Values estimated by a neural network for real and hypothetical materials:

CuMg₂GaSe₄ [I-42m] by ML-PBEsol => G-modulus 20.3 GPa
MgCd₂Se₃ [Cc] by ML-HSE06+D3 => predicted E_gap 2.23 eV
ScNi₂ deposited on InGaAs₂ (001) by ML-r2SCAN with HSE06 band edges (remark: this method failed a lab check) => φBn -0.26 eV
B dissolved in Ta at 600 K by ML-r2SCAN => ΔG_seg (bulk → GB) -2.62 eV
Pt2CoO3(SO4) [Pbcm], (010) surface, from the bulk band edges by ML-r2SCAN+U+rVV10 => ionization energy 6.47 eV
OsGe2S2 [P21/c], temperature: 300 by ML-r2SCAN => Tr(κL)/3 of the isotopically pure material at 300 K (BTE, r2SCAN functional) 16.2 W/(m K)
Pb₆Cu₂S₇ [R-3], neutral missing copper atom, Cu-rich by ML-r2SCAN+rVV10 => E_f 0.40 eV
MgAc₂O [Cmme] by ML-r2SCAN => resistivity ρ at 300 K 41.2 μΩ·cm
Ba₈O₇(O₂) [R-3m] by ML-HSE06 => predicted E_gap 3.38 eV
CuNb₃O₈ [P2₁/c], molybdenum dopant on a niobium site by ML-HSE06 (remark: further charges may be stable) => (1+/0) defect level above the top of the valence band 0.86 eV
WSi₂N₄ monolayer/Os (10-10) interface by ML-r2SCAN+rVV10 => unrelaxed W_sep 0.55 J/m^2
tetragonal MgF₂ (100)/cubic RuSi (110) interface by ML-r2SCAN+rVV10 (remark: this method failed a lab check) => work per unit area to separate the interface into two free surfaces 0.53 J/m^2
cubic NaBr (100)/rhombohedral RbHoS₂ (11-20) stack, fit 2 by ML-r2SCAN+rVV10 with HSE06 band edges (remark: 4f levels left out) => hole barrier from NaBr into RbHoS₂ -1.56 eV
BaAsTeO₆ [P312] by ML-r2SCAN => K0 93 GPa
a-SiO₂-Y₂O₃-SrO (25.8 mol% Y₂O₃ and 16.4 mol% SrO, balance SiO₂) by ML-HSE06 (remark: a learned potential made the glass) => predicted bandgap with tail states 5.56 eV
CaGe₂As₂ [R-3m] by ML-r2SCAN+rVV10 (remark: without LO-TO splitting) => top zone-centre optical mode 255 cm-1
C6H4BrClO [P1] by ML-r2SCAN => total (electronic + ionic) dielectric constant 3.99
P₂Rh₂WO₉ [P1] by ML-GW (G0W0@r2SCAN) => predicted E_gap 1.45 eV
MgCo₅MnO₁₂ [P1] by ML-r2SCAN+U => electron band mass 9.9 m0
Ag₂Hg₂SiSeS₄ [P2₁], silver antisite on the selenium site, in the growth that favours it most by ML-r2SCAN with HSE06 band edges (remark: further charges may be stable) => ΔHf (EF = E_VBM + Eg/2) 0.63 eV
orthorhombic BaCl₂ (101)/cubic Sr₃SnO (110) interface by ML-r2SCAN+rVV10 (remark: this method failed a lab check) => work per unit area to separate the interface into two free surfaces 0.68 J/m^2
BrF3 [Pbcm] by ML-r2SCAN => optical dielectric constant calculated with r2SCAN 2.70
amorphous B41Ca28Mg21Ti10 oxide by ML-r2SCAN+rVV10 (remark: a learned potential made the glass) => tensile modulus 74 GPa
V₂Ni₃N [P-3m1] by ML-PBEsol => resistivity ρ at 300 K 83 μΩ·cm
MgPtSiO6 [P-31c] by ML-r2SCAN => G-modulus 90 GPa
Pt (111) in contact with CaF₂ (110) (fluorite type) by ML-r2SCAN+rVV10 with HSE06 band edges => φBn 5.62 eV
GaS monolayer/Ru (10-11) interface by ML-r2SCAN+rVV10 => unrelaxed W_sep 1.32 J/m^2
a-Se₄₃Ge₃₉Sb₁₈ by ML-r2SCAN+D3 (remark: a learned potential made the glass) => E_form -0.07 eV/atom
La₃FeRh [P2₁/c] by ML-r2SCAN => plasma frequency ωp 1.58 eV
PbTiO3/K0.5Ag0.5Ta0.75Sb0.25O3 on PbTiO3(001) by an ML model of a dielectric-dependent hybrid + SOC (remark: this method failed a lab check) => electron barrier from PbTiO₃ into K₀.₅Ag₀.₅Ta₀.₇₅Sb₀.₂₅O₃ 0.35 eV
Ca₂YMg₅ [I4/mmm] by ML-r2SCAN => heat of formation -0.05 eV/atom
Mn₂MgGaAl [P4/mmm] by ML-r2SCAN => heat of formation -0.12 eV/atom